Estimated by a model fitted to DFT

Within ML-HSE06, the La_Hf–Te_O pair in hafnium silicate (I4₁/amd) (remark: shallow levels aren't counted) is found to have a transition level ε(4+/3+) measured down from the CBM of 7.06 eV.

Within ML-HSE06, the Mg_Ga–Oᵢ pair in wurtzite gallium nitride (remark: shallow levels aren't counted) is found to have a transition level ε(1−/3−) measured down from the CBM of 0.07 eV.

Within ML-HSE06, Fe on Hf's site next to interstitial H in HfO2 (Pca21) (remark: shallow levels aren't counted) is found to have a transition level ε(2+/1+) measured down from the CBM of 5.47 eV.

The B_C–N_Si pair in 4H-silicon carbide (P6₃mc) was studied in ML-predicted HSE06 (remark: shallow levels aren't counted), where its donor ionization energy (1+/0) equals 2.92 eV.